# Neural-network predictions for materials that may not exist (not calculations)

When Rb6GdHgPtO5 (P3m1) is calculated with ML-r²SCAN+U (remark: without LO-TO splitting), the top optical phonon is 590 cm⁻¹.
When AlSiSe (R-3m) is calculated with ML-r²SCAN+rVV10 (remark: without LO-TO splitting), the top optical phonon is 502 cm⁻¹.
We ran ML-r2SCAN on Cs6SiSn2As2P4 (Ibam) (remark: without LO-TO splitting) and found that its top optical phonon is 442 cm⁻¹.
We ran ML-r2SCAN on PuMg<sub>9</sub>InPt<sub>21</sub> (P4mm, tetragonal) (remark: without LO-TO splitting) and found that its top optical phonon is 276 cm⁻¹.
When CsS<sub>2</sub>O<sub>4</sub> (P2<sub>1</sub>/c, monoclinic) is calculated with ML-r2SCAN (remark: without LO-TO splitting), the top optical phonon is 1208 cm⁻¹.
We ran ML-r2SCAN on Li<sub>3</sub>INb<sub>4</sub>O<sub>12</sub> (P1, triclinic) (remark: without LO-TO splitting) and found that its top optical phonon is 897 cm⁻¹.
When Ba<sub>2</sub>Sr<sub>6</sub>HfGe<sub>3</sub>Ir<sub>4</sub>O<sub>24</sub> (C2/m, monoclinic) is calculated with ML-r2SCAN (remark: without LO-TO splitting), the top optical phonon is 797 cm⁻¹.
We ran ML-r2SCAN on MgZnSe<sub>2</sub> (Pmn2<sub>1</sub>, orthorhombic) (remark: without LO-TO splitting) and found that its top optical phonon is 305 cm⁻¹.
When Sr7Zn2SnTe10 (P-1) is calculated with ML-r²SCAN+rVV10 (remark: without LO-TO splitting), the top optical phonon is 171 cm⁻¹.
When AgMgAuF<sub>6</sub> (P-31c, trigonal) is calculated with ML-r²SCAN+U (remark: without LO-TO splitting), the top optical phonon is 507 cm⁻¹.
When Ba<sub>11</sub>As<sub>4</sub>Se<sub>5</sub> (P1, triclinic) is calculated with ML-HSE06+D3 (remark: without LO-TO splitting), the top optical phonon is 163 cm⁻¹.
We ran ML-r²SCAN+U on AsVO<sub>4</sub> (C2/m, monoclinic) (remark: without LO-TO splitting) and found that its top optical phonon is 891 cm⁻¹.